# Estimates from a network trained on simulations for real and hypothetical materials

crystal  symmetry  theory  result
La2WO6  Pca21  ML-DFT-r2SCAN  isotope-pure κ$_{ph}$ at T = 300 K, averaged over directions (BTE, r2SCAN) 1.77 W/m·K
Hg7 Sc1 Te8  Fm$\bar{3}$m, No. 225  ML-DFT-r2SCAN  predicted electronic band gap 0.00 eV
La1 Se3 Tl2  P$\bar{1}$, No. 2  ML-r2SCAN and r2SCAN+rVV10  static k value 22.3
C1 Li1 Sc1  F$\bar{4}$3m, No. 216  ML-DFT-r2SCAN  effective mass of a hole (m*$_{h}$) 1.23 m_0